Approximate values from a learned model:

ML-DFT (r2SCAN) predicts that trigonal Sc2CaS3 [P-3m1, No. 164] has a shear modulus of elasticity of 55 GPa.
ML-DFT (r2SCAN) gives AgMn3O6 [Cmmm] a shear modulus of elasticity of 61 GPa.